Estimated by a model fitted to DFT

* m-HfO2, C_Hf-Ca_Hf complex: ML-HSE06 binding energy (positive if they attract) (between neutral defects) 1.67 eV
* α-SnO (P4/nmm), nearest-neighbor pair of yttrium at a tin site and substitutional lanthanum on the tin sublattice: ML-HSE06 charge-neutral pair binding energy 0.74 eV
* ZB GaAs, La in place of one Ga atom paired with Si at a Ga site: estimated HSE06 complex binding energy for total charge +1 0.13 eV
* wurtzite GaN, nearest-neighbour configuration of a single Be interstitial and the Ti-on-Ga substitution: ML-HSE06 binding energy (positive if they attract) (Ti_Ga(0) + Be_i(+2) + e⁻ → Ti_Ga–Be_i(+1)) 0.68 eV